Surrogate-model predictions

Compound & Method & Remark & Work of separation [J/m²] \\
\hline
orthorhombic perovskite-type CaSnO$_3$ (001) with a CuPd (110) overlayer & ML-estimated r²SCAN+rVV10 & this method failed a lab check: a work of adhesion's change between two substrates & 1.5 \\
P6/mmm ThIr5(10-10) on Pnma PdSi(011) & ML-estimated r²SCAN+rVV10 & - & 3.5 \\